A fitted model's guesses

monoclinic thulium aluminum germanide (Tm2Al3Ge2) (space group C2/m, monoclinic); ML-r2SCAN; ħω_p: 4.45 eV
hexagonal cerium rhodium arsenide (CeRh6As4) (space group P-6m2, hexagonal); ML-r2SCAN; ħω_p: 2.28 eV
tetragonal lanthanum vanadium silicide (La4VSi3) (space group I-4m2, tetragonal); ML-r2SCAN; ħω_p: 1.45 eV
cubic Ca3GeSb (space group Pm-3m, cubic); ML-r2SCAN; ħω_p: 2.92 eV
Hf4CuFe3 (space group Pmm2); ML-r2SCAN; intraband plasma energy at the r2SCAN level: 2.69 eV
hexagonal Ca-Ag compound Ca13Ag3 (space group P-6m2, hexagonal); ML-r2SCAN; ħω_p: 2.79 eV
rhombohedral Sr-Rh-Sn compound Sr6Rh2Sn (space group R-3m, rhombohedral); ML-r2SCAN; ħω_p: 2.06 eV
YAl2 (space group P6/mmm); ML-r2SCAN; intraband plasma energy at the r2SCAN level: 4.80 eV